According to ML-r²SCAN, CaHF (P4/nmm) (remark: without LO-TO splitting) has a highest phonon wavenumber at q = 0 (without LO–TO splitting) of 991 cm⁻¹.
At the ML-GW (G0W0@r2SCAN) level, Li4Ti5O12 (C2/m) shows an estimated band gap of 4.99 eV.
According to ML-r²SCAN, MnPd3Ga (010) (No. 63) has a workfunction of 4.54 eV.
At the ML-GGA-PBEsol level, Zr2InCo6Ni3Sn6 (No. 189) shows a room-temperature resistivity of 69 μΩ-cm.
According to ML-r²SCAN, Mg3Ga7 (0001) (No. 166) has a workfunction of 3.97 eV.
At the ML-r²SCAN level, CdGeAsP (P2) shows a high-frequency dielectric constant ε∞ of 12.7.
At the ML-r2SCAN with HSE06 band edges level, Cr on Cu's site in Cu2CdSiTeSe3 (Cm) (in the growth that favours it most) (remark: further charges may be stable) shows a ΔHf (EF = E_VBM + Eg/2) of 1.44 eV.
At the ML-r²SCAN level, Zn0.56Bi0.34Sn0.1Ox glass (remark: a learned potential made the glass) shows a static relative permittivity εr of 18.7.
According to ML-r²SCAN, Hf2Fe3Co (11-23) (No. 166) has a surface energy γ of 2.60 J/m2.
According to ML-r2SCAN+rVV10, Ge14H20N4O (No. 4) has an E_form of -0.14 eV/atom.
According to ML-r2SCAN and r2SCAN+rVV10, Dy3SbS6 (No. 11) has a high-frequency dielectric constant ε∞ of 7.78.
According to ML-r²SCAN, Ag2AlF6 (No. 48) has a G-modulus of 16.3 GPa.